Surrogate-model predictions

cubic Co2MnGa(110)/trigonal Si3N4(10-10) junction / ML-predicted r2SCAN+rVV10 (remark: this method failed a lab check: work of separation) / separation work 2.63 J/m2
orthorhombic W2C(101)/spinel ZnAl2S4(111) junction / ML-predicted r2SCAN+rVV10 (remark: this method failed a lab check: work of separation) / separation work 2.38 J/m2
tetragonal Fe2B(001)/SiO2(100) [I-42d] junction / ML-predicted r2SCAN+rVV10 (remark: this method failed a lab check: work of separation) / separation work 2.15 J/m2
tetragonal ZrSiSe(001)/chalcopyrite AgInTe2(110) junction / ML-predicted r2SCAN+rVV10 (remark: this method failed a lab check: work of separation) / separation work 0.21 J/m2
Im-3m Fe(110) on R-3m CaGa2As2(11-20) / ML-predicted r2SCAN+rVV10 (remark: this method failed a lab check: work of separation) / separation work 2.4 J/m2
trigonal PtSe2(0001)/fcc Pt(100) junction / ML-predicted r2SCAN+rVV10 / separation work 1.85 J/m2
cubic Fe(110)/C15 NdMg2(110) junction / ML-predicted r2SCAN+rVV10 / separation work 2.89 J/m2
Fm-3m Co(110) on P4/mmm MnIr(110) / ML-predicted r2SCAN+rVV10 / separation work 4.57 J/m2
antifluorite K2Te(111)/rhombohedral IrF3(0001) junction / ML-predicted r2SCAN+rVV10 / separation work 1.14 J/m2
Ce(001)/RuB2(210) interface / ML-predicted r2SCAN+rVV10 (remark: this method has passed no lab check, and failed one on pairs that react) / ideal work of separation (W_sep) 3.79 J/m2
P4/mmm Ba2Nb5O9(001) on Fm-3m Al(110) / ML-predicted r2SCAN+rVV10 / separation work 1.14 J/m2
monoclinic ZrTe3(001)/monoclinic HfTe3(001) junction / ML-predicted r2SCAN+rVV10 / separation work 0.36 J/m2